Estimates for ideal, clean interfaces

Cmcm CaAg(111) on P63/mmc NiAs(10-11) by ML-estimated r2SCAN+rVV10 → work of interfacial separation 2.1 J m⁻²
R-3c NdAlO3(10-11) on P212121 BaSiO3(001) by ML-estimated r2SCAN+rVV10 → work of interfacial separation 1.2 J m⁻²
La(001) bonded to B-ended MoB2(0001) by ML-estimated r2SCAN+rVV10 (remark: this method has passed no lab check, and failed one on pairs that react) → work of separation (WoS) 3.8 J m⁻²
cubic CaS(100) covered by orthorhombic FeSe2(101) by ML-estimated r2SCAN+rVV10 → work of interfacial separation 0.6 J m⁻²
K(110) bonded to Ta2O5(110) by ML-estimated r2SCAN+rVV10 (remark: this method failed a lab check: a work of adhesion's change between two substrates) → work of separation (WoS) 1.23 J m⁻²
delafossite PtCoO2(0001) covered by body-centered cubic Mo(100) by ML-estimated r2SCAN+rVV10 → work of interfacial separation 6.35 J m⁻²
W(110) bonded to PbO(001) by ML-estimated r2SCAN+rVV10 (remark: this method failed a lab check: a work of adhesion's change between two substrates) → work of separation (WoS) 0.89 J m⁻²
face-centered cubic Pt(100) covered by L12 NbRh3(110) by ML-estimated r2SCAN+rVV10 → work of interfacial separation 5.49 J m⁻²
Fm-3m Rh2P(110) on P21/m HfSe3(001) by ML-estimated r2SCAN+rVV10 (remark: this method failed a lab check: work of separation) → work of interfacial separation 1.54 J m⁻²
Im-3m W(110) on Fm-3m SrS(100) by ML-estimated r2SCAN+rVV10 (remark: this method failed a lab check: work of separation) → work of interfacial separation 1.14 J m⁻²
Mg(0001) bonded to SnO2-ended BaSnO3(001) by ML-estimated r2SCAN+rVV10 (remark: this method failed a lab check: a work of adhesion's change between two substrates) → work of separation (WoS) 2.02 J m⁻²
tetragonal Pd4S(100) covered by cubic TiN(100) by ML-estimated r2SCAN+rVV10 → work of interfacial separation 2.22 J m⁻²
orthorhombic Pt3Ge2(001) covered by hexagonal Sr(0001) by ML-estimated r2SCAN+rVV10 → work of interfacial separation 2.29 J m⁻²
rhombohedral HgIn(11-20) covered by tetragonal MoSi2(001) by ML-estimated r2SCAN+rVV10 → work of interfacial separation 1.47 J m⁻²
Sc(0001) bonded to WB(112) by ML-estimated r2SCAN+rVV10 (remark: this method has passed no lab check, and failed one on pairs that react) → work of separation (WoS) 4.08 J m⁻²
cubic V3Sb(100) covered by hexagonal TiB2(10-12) by ML-estimated r2SCAN+rVV10 → work of interfacial separation 4.21 J m⁻²